The F(O) defect in inverse spinel zinc orthostannate [P4122] was studied in ML-DFT-HSE06 (remark: further charges may be stable), where its charge-state transition level (+/0) referenced to the VBM equals 3.29 eV.